Estimates, from a fitted model

For each compound: ML-estimated formation enthalpy [eV per atom]; ML-estimated melting point [K]; ML-estimated volume per atom [Å³]
Na6As4S9 (P1, triclinic) | -0.78 692 23.2
titanium aluminum silicide Ti4Al3Si11 | -0.43 1532 14.65
Li3SbO3 | -2.0 1048 12.36
In2Y intermetallic | -0.56 1468 25.2
Sn(MoSe4)2 | -0.34 891 26.1
rhenium technetium phosphide Re0.02Tc0.98P3 | -0.50 1734 14.98
TiSn2 | -0.34 1323 20.8
sodium europium fluoride NaEuF4 | -3.8 1241 13.49
RuTi3 intermetallic | -0.37 1756 15.81
Ba2ErH7 | -0.63 1232 14.61
niobium fluoride Nb3F7 | -2.9 1292 13.10
FeSeO4 | -1.2 957 13.06
beryllium arsenide Be13As | -0.07 1771 8.80
Eu2CF2 | -2.5 1565 17.42
MnIn4 intermetallic | -0.05 796 24.2
YTe2 | -1.3 1667 28.7
Gd5Sn3 intermetallic | -0.8 1958 28.9
tantalum iodide Ta3I8 | -0.53 954 33.6
thallium silver selenide TlAg9Se5 | -0.15 1001 21.7
indium iron fluoride In2Fe3F15 | -2.6 1013 13.76
Cs2TeO4 | -1.7 1038 23.0
INO2 | -0.03 369 19.58
Sr2Cu3P2WO13 | -2.3 1521 12.79
iridium vanadium boride Ir2VB | -0.44 1931 11.93